Output of a DFT surrogate for possibly hypothetical materials (not simulated directly):

We ran ML-r2SCAN meta-GGA on ScAu2Ga in Amm2 and found that its colour CIELAB (L*) is 80.6.